Machine-learning estimates, not calculations

Crystal  System  Method  Association energy for In_Hf(0) + O_i(+2) → In_Hf–O_i(+2) [eV]
monoclinic HfO2  interstitial O next to In on the Hf sublattice  ML-predicted HSE06  0.7